rhombohedral Mo$_4$N$_3$ (R$\bar{3}$m, rhombohedral) by ML-r2SCAN => electron-phonon resistivity at 300 K 29 μΩ-cm
triclinic Mn$_4$ZrMg$_4$B$_2$O$_{13}$ (P1, triclinic) by ML-r2SCAN+U, with HSE06's ε∞ => ε(0) 12
monolayer α-In2Se3 (tetrahedral In down) on AuAl2(111) by ML-r2SCAN+rVV10 => work of separation without relaxation 0.5 J m-2
GaAl3Sb4 (P-43m) by ML-GW (G0W0@r2SCAN) => predicted bandgap 1.3 eV
GdZnSn2Bi3O11 (P-1), Sn vacancy by ML-r2SCAN with HSE06 band edges (remark: further charges may be stable) => acceptor ionization energy (0/-) 1.0 eV
amorphous Sc24Sb40Nb36 by ML-r2SCAN+rVV10 (remark: a learned potential made the glass) => Young's modulus E 83 GPa
monoclinic GaMgTm (C2/m, monoclinic) by ML-r2SCAN (remark: without LO-TO splitting) => highest optical phonon frequency at Γ 265 1/cm
tetragonal Zr$_3$Bi$_4$Sr$_8$O$_{24}$ (I4/mmm, tetragonal) by ML-r2SCAN => CBM effective mass 0.5 m_0
amorphous Ga11Sb8Se81 by ML-r2SCAN with HSE06's shift (remark: a learned potential made the glass; this method failed a lab check) => predicted Tauc band gap 1.3 eV
LiCd3SiSe4Br3 (P63), (10-10) surface by ML-r2SCAN => ionisation energy 6.3 eV
tetragonal Ga$_6$In$_2$Cd$_2$Sm$_6$S$_{23}$ (I$\bar{4}$, tetragonal) by ML-r2SCAN+rVV10, averaged at 300 K => mean hole effective mass m$_h$* 2.9 m_0
hexagonal Zn$_6$PtLa (P6$_3$mc, hexagonal) by ML-r2SCAN => predicted bandgap 0.0 eV
orthorhombic Ba$_5$RuSc$_6$ (Immm, orthorhombic) by ML-r2SCAN => electron-phonon resistivity at 300 K 142 μΩ-cm
orthorhombic FeCoNiS$_4$ (Imma, orthorhombic) by ML-r2SCAN, quasi-harmonic to first order => direction-averaged linear expansion coefficient α$_L$(300 K) computed with the r2SCAN functional 9 ppm/K
cubic CrN(100)/cubic SrN$_2$O$_6$(100) heterojunction by ML-r2SCAN+rVV10 with HSE06 band edges => valence band offset E$_v$(CrN) − E$_v$(SrN$_2$O$_6$) 4.1 eV
monoclinic Mg$_2$(CH$_2$O$_2$N)(LaO$_3$) (P2$_1$, monoclinic), (100)-oriented surface by ML-r2SCAN+rVV10 => ionisation energy 5.9 eV